{"compound": "As solute in Cu at 650 K", "method": "ML-DFT (r2SCAN)", "segregation free energy at grain boundaries (ΔF_seg) [eV]": -0.60}
{"compound": "K solute in W at 500 K", "method": "ML-DFT (r2SCAN)", "segregation free energy at grain boundaries (ΔF_seg) [eV]": -2.73}
{"compound": "In solute in Ag at 400 K", "method": "ML-DFT (r2SCAN)", "segregation free energy at grain boundaries (ΔF_seg) [eV]": -0.14}
{"compound": "C solute in Al at 500 K", "method": "ML-DFT (r2SCAN)", "segregation free energy at grain boundaries (ΔF_seg) [eV]": -0.49}